Surrogate-model predictions

compound  method  remark  W_sep [J/m2]
cubic LaMg(100) with a hexagonal Pt2Si3(10-10) overlayer  ML-estimated r²SCAN+rVV10  -  3
wolframite-type ZnWO4(110) with a cubic CeO2(111) overlayer  ML-estimated r²SCAN+rVV10  -  1.2
413 MAX phase AlTi4N3(0001) with a cubic NiAl(111) overlayer  ML-estimated r²SCAN+rVV10  -  4.6
Pm-3m ZrRh3(100) on P42/ncm AuBr(001)  ML-estimated r²SCAN+rVV10  this method failed a lab check: work of separation  1.4